Values estimated by a neural network for materials that may not exist

## Ga₃Pd₄Y₂ (C2/m)
ML-DFT (r2SCAN) results
reflectance (550 nm): 52.9 %

## Zr3Zn4Cu8F3 (R-3m)
ML-DFT (r2SCAN) results
reflectance (550 nm): 52.8 %

## CrGeV₆ (Cmmm)
ML-DFT (r2SCAN) results
reflectance (550 nm): 55.0 %

## LaNiSi₃ (Cmmm)
ML-DFT (r2SCAN) results
reflectance (550 nm): 49.5 %

## BiO₃Sb₂Y₆ (C2/m)
ML-DFT (r2SCAN) results
reflectance (550 nm): 32.4 %

## Cu₂NiZn₂ (Cmmm)
ML-DFT (r2SCAN) results
reflectance (550 nm): 62.4 %

## Hf₆Mg₂Sr₃Zn₇ (Fd3̄m)
ML-DFT (r2SCAN) results
reflectance (550 nm): 56.4 %

## Ge₇Ir₂Ni₃Y₃ (C2/m)
ML-DFT (r2SCAN) results
reflectance (550 nm): 49.1 %

## Y2Cu4SiSn3 (P-4m2)
ML-DFT (r2SCAN) results
reflectance (550 nm): 52.8 %

## PdSbSc (P6₃/mmc)
ML-r²SCAN+rVV10 results
reflectance (550 nm): 46.8 %

## Ir₃Se₂Sr (P6/mmm)
ML-DFT (r2SCAN) results
reflectance (550 nm): 56.5 %

## AuCu₆Pt₃RhSbSr (P6₃mc)
ML-DFT (r2SCAN) results
reflectance (550 nm): 56.6 %